Machine-learning estimates, not calculations

{"compound": "Pbam Y4C5(010) on F-43m GaN(110)", "method": "ML-estimated r2SCAN+rVV10", "remark": "this method failed a lab check: work of separation", "work of separation [J/m²]": 2.09}
{"compound": "La10Si8O3(10-10)/Zr(0001) stack", "method": "ML-estimated r2SCAN+rVV10", "work of separation [J/m²]": 2.55}
{"compound": "LaTaO4(001)/K3Bi(0001) stack", "method": "ML-estimated r2SCAN+rVV10", "work of separation [J/m²]": 0.8}
{"compound": "TiRe(100)/Na2S(110) stack", "method": "ML-estimated r2SCAN+rVV10", "remark": "this method failed a lab check: work of separation", "work of separation [J/m²]": 1.38}
{"compound": "SiC(110) (F-43m)/Na2HgO2(001) stack", "method": "ML-estimated r2SCAN+rVV10", "work of separation [J/m²]": 0.88}
{"compound": "PrHg(111)/ScNi2(111) stack", "method": "ML-estimated r2SCAN+rVV10", "work of separation [J/m²]": 2.71}
{"compound": "Cu(001) on TiSi2(001) (C54 structure)", "method": "ML-estimated r2SCAN+rVV10", "remark": "this method has passed no lab check, and failed one on pairs that react", "work of separation [J/m²]": 3.15}
{"compound": "Ta(110) on SnO2(101) (rutile structure)", "method": "ML-estimated r2SCAN+rVV10", "remark": "this method failed a lab check: a work of adhesion's change between two substrates", "work of separation [J/m²]": 5.03}